Machine-learned estimates follow: all values approximate what the named method would give, and none is a calculation or measurement. Some random noise has been added.

For Se on a host lattice site at the interface that Si(001) forms with Ni2In3 (remark: an idealized interface), the segregation energy at the ML-r2SCAN level of theory is about -2.0 eV.
With ML-r2SCAN, the segregation energy (negative when the best interface site is more stable than a site inside the semiconductor) for one Ni atom in an interstitial position at the Os/Si(001) interface (remark: an idealized interface) is -1.5 eV.
The ML-r2SCAN data give the segregation energy per dopant atom for interstitial Hf at the boundary between Si(001) and a film of LaZn4 (remark: an idealized interface) as -1.49 eV.
Here the segregation energy per dopant atom for Cr at an interstitial site where Ir2Si meets Si(111) (remark: an idealized interface) is given by ML-r2SCAN as -1.68 eV.
For the Na interstitial at the plane of contact between amorphous SnO2 and Si(001) (remark: an idealized interface; a learned potential made the glass), the ML-r2SCAN interfacial segregation energy is -3.9 eV.
Our ML-r2SCAN estimate of the segregation energy (minimum dopant energy over interface sites minus its energy within the semiconductor) for the As-on-Si substitution at the interface that Si(001) forms with RhSi (remark: an idealized interface) is about -0.77 eV.
With exchange and correlation described by ML-r2SCAN, the interfacial segregation energy for one Sc atom in an interstitial position placed at the Ru-on-SiGe(001) interface (remark: an idealized interface) is -2.0 eV.
The ML-r2SCAN interface segregation energy (referenced to the dopant inside the semiconductor, negative if the best interface site attracts it) for an extra S atom between lattice sites placed at the YPb2-on-SiGe(110) interface (remark: an idealized interface) is about -3.6 eV.
The segregation energy obtained with ML-r2SCAN for an extra Ni atom between lattice sites at the junction of amorphous Ga2O3 and Si3Ge(001) (remark: an idealized interface; a learned potential made the glass) is -0.82 eV.
Q: What is the ML-r2SCAN segregation energy (negative when the best interface site is more stable than a site inside the semiconductor) for an extra Zn atom between lattice sites at the Yb/Ge(110) interface (remark: an idealized interface)? A: -2.9 eV.
